Estimates, from a fitted model

For each compound: ML-estimated band gap [eV]; ML-estimated thermal conductivity [W/(m K)]
Al0.6In0.4Sb = 1.27, 6.5
Cs2Tl3Se6 = 1.41, 0.36
CuNb3(BiO3)4 = 1.78, 1.2
CaMg2In2N4 = 2.15, 5.3
Fe1.34Ga0.66O3 = 2.22, 8
KNa2H3O5 = 4.02, 1.6
Sm2Ir1.98Ru0.02O7 = 0.16, 3.7
Ca9Zn6Sb6P4 = 0.74, 1.8
NbAgCu2Se4 = 2.08, 2.0
Li2NiSn3S7.68Se0.32 = 1.28, 1.1
Na2S2.4Zn3Se1.6 = 3.07, 1.6
AgBiSe0.8S0.2O = 1.03, 0.49
Pb0.4Ba0.6Se0.937S0.059 = 1.54, 0.51
K0.1Tl0.9Ag3S2 = 1.30, 0.25
CaZn2As2O8 = 4.47, 2.0
Sn0.53In0.47Bi2Te4 = 0.25, 0.55
Mg0.7Cd0.3O (space group Fm-3m) = 4.35, 7.3
BiNI (space group Pnma) = 1.24, 1.2
PbBiSe2Cl = 0.95, 0.53
Ni0.2Co0.8SbS = 0.31, 4.3
Li4SiO4 (tetralithium orthosilicate) (space group P4_2/n) = 7.62, 4.3
InSb0.96Bi0.04 = 0.17, 6.6
Cu0.74Zn0.26O = 1.53, 5.0
Rb2TiO3 (rubidium metatitanate) = 4.28, 1.5
Al0.2In0.8N = 1.63, 23
CsAgGdSe3 = 1.94, 0.66
Ag2SnHgS4 = 1.38, 0.72
MoNiSe6Sr2 = 0.50, 0.73
Sb2Te1.93Se1.07 (space group R-3m) = 0.30, 1.0
In0.05Ga0.95N = 3.06, 47
VTlSe2 = 0.39, 0.9
FeGaZn2O5 = 2.35, 7.3